Rough figures, taken from calculations and perturbed at random

Task: estimate the approximate HSE06 result for a N-on-O substitution in ferroelectric orthorhombic hafnium(IV) oxide.
Answer: E(0/-) - E_VBM 1.77 eV

Q: What does approximate HSE06 give for the N–F complex (N(C)–F(C)) in 4H-carborundum?
A: The E(2+/0) - E_VBM is 1.86 eV.

Task: estimate the approximate HSE06 result for C on O's site next to Zn on Al's site in α-Al2O3 (R-3c).
Answer: E(+/-) - E_VBM 3.1 eV

Task: estimate the approximate HSE06 result for the P–Ge complex (P(Si)–Ge(Si)) in α-quartz silicon(IV) oxide.
Answer: Eb for Ge(Si)× + P(Si)• → (Ge(Si)–P(Si))• (positive if bound) -0.58 eV

Q: What does approximate HSE06 give for the Si–In complex (Si(i)–In(Si)) in c-elemental silicon?
A: The Eb for In(Si)′ + Si(i)•• → (In(Si)–Si(i))• (positive if bound) is 1.41 eV.